Machine-learning estimates, not calculations

2H-WS2, one P atom in place of a host W atom in the first coordination shell of one C atom in place of a host S atom by estimated HSE06 (remark: shallow levels aren't counted) → transition level above valence band (-1/-2) 1.34 eV
hexagonal La2O3, Mo_La-Si_La complex by surrogate HSE06 (remark: shallow levels aren't counted) → thermodynamic charge transition level (-1/-2) from the valence band 4.59 eV
monoclinic HfO2, complex of lithium on the hafnium site and a strontium atom occupying a hafnium site by ML-estimated HSE06 (remark: shallow levels aren't counted) → E(0/-1) − E_VBM 0.99 eV
β-Si3N4, In_Si-O_i pair by ML-estimated HSE06 (remark: shallow levels aren't counted) → transition level above valence band (+1/0) 0.15 eV